Machine-learning estimates, not calculations

{"compound": "TmNiSb(100) on top of silicon(100)", "method": "ML-predicted r²SCAN+rVV10", "work of separation [J/m²]": 2.35}
{"compound": "chrome carbide (100) on top of manganese antimonide (10-10)", "method": "ML-predicted r²SCAN+rVV10", "work of separation [J/m²]": 2.93}
{"compound": "P63/mmc Ti3Al(10-10) on Pnma Ca2Ge(100)", "method": "ML-predicted r²SCAN+rVV10", "remark": "this method failed a lab check: work of separation", "work of separation [J/m²]": 1.89}
{"compound": "Ir3Ge7(100) on top of molybdenum disilicide (001)", "method": "ML-predicted r²SCAN+rVV10", "work of separation [J/m²]": 2.33}
{"compound": "Im-3m Fe(100) on I4/mmm Na2HgO2(001)", "method": "ML-predicted r²SCAN+rVV10", "remark": "this method failed a lab check: work of separation", "work of separation [J/m²]": 1.25}
{"compound": "ruthenium disulfide (100) on top of cobalt chromite (100)", "method": "ML-predicted r²SCAN+rVV10", "work of separation [J/m²]": 1.81}
{"compound": "yttrium monosilicide (010) on top of lithium(110)", "method": "ML-predicted r²SCAN+rVV10", "work of separation [J/m²]": 1.16}
{"compound": "LaMg(100) on top of nickel monosilicide (011)", "method": "ML-predicted r²SCAN+rVV10", "work of separation [J/m²]": 2.92}